1. ScPtTeO6 (space group P-31c): ML-r2SCAN volume 11.8 A^3/atom
2. FGeNO4 (space group Pnma), 300 K: ML-r2SCAN anharmonic phonon linewidth as a percentage of phonon frequency (weighted by heat capacity) 2.99
3. Ga5Sc3V (space group Amm2): ML-r2SCAN ρ_calc 5.59 g cm⁻³
4. BaClO3P (space group Pnma): ML-r2SCAN phonon free energy Fph(600 K) -68 meV atom⁻¹
5. InRu2Zr (space group Fm-3m): ML-r2SCAN reflectance at 450 nm 46.9 %
6. ORh2Sr8 (space group I4/m): ML-r2SCAN+rVV10 maximum plasma frequency 2.32 eV
7. Ti3VZr2 (space group P4/mmm): ML-r2SCAN Fermi-level spin polarization -1 %
8. LiMo6Te8 (space group R-3): ML-r2SCAN K/G 2.84